1. BiZn2InO6 [R3]: ML-r2SCAN+U hole mass parallel to the c-axis 4 m_0
2. BaPdF4 [I4/mcm]: ML-r²SCAN hole mass parallel to the c-axis 11 m_0
3. SrFe2Br8 [C2/m]: ML-r2SCAN+U+rVV10 hole mass parallel to the c-axis 3 m_0
4. Fe2CrO6 [P2_1/c]: ML-r2SCAN+U hole mass parallel to the c-axis 4 m_0